Surrogate-model predictions for possibly hypothetical materials (not simulated directly).

| Formula | Space group | Case | Theory | Remark | Result |
|---|---|---|---|---|---|
| HgCoCdZnF8 | P-1 | - | ML-r2SCAN+U | - | hole mass 13.4 m_e |
| dibarium silicate | P21/c | Ba vacancy | ML-hybrid DFT (HSE06) | further charges may be stable | transition level above valence band (0/-1) 0.84 eV |
| BaCoAsO | P4/nmm | - | ML-G0W0 with spin-orbit coupling | - | predicted band gap 0.34 eV |
| amorphous Si60Ta26Sc14 oxide | - | - | ML-DFT (r2SCAN) | a learned potential made the glass | predicted gap with tail states 4.00 eV |
| PdTlCsCl4 | Pmmm | - | ML-r2SCAN+rVV10 | - | mean electron mass 1.07 electron masses |
| YAgO2 | Fd-3m | - | ML-hybrid DFT (HSE06) | - | energy of formation -2.25 eV per atom |
| amorphous S-Sn-Te (29 at.% Sn and 16 at.% Te, balance S) | - | - | ML-r2SCAN with HSE06's shift | a learned potential made the glass; this method failed a lab check | predicted Tauc gap 0.94 eV |
| SrSn0.25Ti0.75O3/CaSnO3 heterojunction on a (001) SrTiO3 substrate | - | - | an ML model of a dielectric-dependent hybrid + SOC | this method failed a lab check | hole barrier from the first layer into the second 0.79 eV |